All values below are estimates from a machine-learned model of what the named method would give, not calculations or measurements. Some random noise has been added.

Evaluating the defect-pair binding energy for Y at a site normally held by Sr with the V_Sr defect as its nearest neighbour in tetragonal SrTiO3 (remark: all defects neutral) with ML-HSE06 gives about 2.97 eV.
Applied to the first-neighbour pair formed by an extra Al atom between lattice sites and Ga substituting for Ge in SiGe (remark: all defects neutral), ML-HSE06 gives the defect-defect binding energy as about 1.4 eV.
We consider the S_Ge substitutional defect at the interface that Ge(001) forms with TaC (remark: an idealized interface), for which the ML-r2SCAN segregation energy (minimum dopant energy over interface sites minus its energy within the semiconductor) is -2.55 eV.
In the case of substitutional Bi on the O site immediately neighbouring the Zn_i defect in bixbyite Sc2O3, the pair binding strength (energy by which the neutral pair lies below its separate neutral constituents) from ML-HSE06 is 2.9 eV.
Within the ML-r2SCAN approximation, the relaxed separation work for rock salt-type TiN(110) coated with Cu(111), with 12.7 S atoms per square nanometre at the boundary (remark: not checked against measurements) takes the value about 0.8 J/m².
For a system consisting of vanadium on the Mo sublattice next to a single Zn adatom in monolayer MoS2, the ML-HSE06 binding energy (separated minus paired, all defects neutral) is 2.0 eV.
According to ML-r2SCAN, the dopant segregation energy for As occupying one Si site located at the Si(001)/amorphous Al2Hf2O7 boundary (remark: an idealized interface; a learned potential made the glass) equals about -0.5 eV.
The table lists the ML-HSE06 interstitial trapping energy (energy before capture minus energy after, neutral charge states throughout) for interstitial Au bound to the vacancy-dopant cluster B2V in germanium as about 4.8 eV.
Estimated energy of segregation (dopant at the optimal interface site minus dopant in the semiconductor) for an extra Fe atom between lattice sites where Re meets SiGe(001) (remark: an idealized interface) (ML-r2SCAN): -2.7 eV.
The table lists the ML-HSE06 pairing energy (isolated neutral defects minus neutral pair, positive if bound) for N occupying one O site with substitutional Fe on the Si site as its nearest neighbour in hafnon, HfSiO4 as about 2.1 eV.
Turning to the Sc interstitial paired with Br substituting for C at nearest-neighbour distance in SiC (P63mc) (remark: all defects neutral), the ML-HSE06 pairwise binding energy amounts to 0.10 eV.
